Estimates, from a fitted model

Table. ML-estimated elastic constant C11 [gigapascals].
ErNi₂B₂O: 330
lithium magnesium hydride LiMgH₃: 83
LuNi₂B₂O: 336
tungsten phosphide W₀.₆₇P₀.₃₃: 429
intermetallic SnAu₃: 143
intermetallic Ni₀.₃Cu₀.₇: 223
intermetallic Ni₀.₉₉₇₇Au₀.₀₀₂₃: 259
LiBrO₃: 67
iron aluminum oxide Fe₂.₈₈Al₀.₁O₄: 284
In0.9Bi0.1: 50
magnesium niobium lead oxide Mg₀.₅₅Nb₀.₄₅PbO₃ (Pm-3m, #221): 178
F₂: 6.3
intermetallic NaV: 51
MoAs0.06Se1.94: 187
niobium antimonide Nb₃Sb₂: 188
yttrium beryllium vanadium oxide YBeVO₅: 192
Kr₀.₉Cl₀.₁: 6.8
SrDy₂HfTi₂O₁₀: 284
cobalt platinum boride Co₂Pt₀.₀₂B₀.₉₈: 393
intermetallic Er₀.₈Zr₀.₂: 88
Sn0.95Al0.05: 69
Rb0.75K0.25NiCl3: 36.4
Mn₃Ge₂Se₇: 66
SeF₆: 8.9
SiB: 304
Y3TaCo3Ge3O16: 189
lithium copper bromide Li₃Cu₂Br₇: 29.4
intermetallic NiCu₂: 220
SbCu: 119
titanium nitride Ti₄N: 262
intermetallic ScCo₃: 190
manganese lutetium selenide MnLu₂Se₄: 81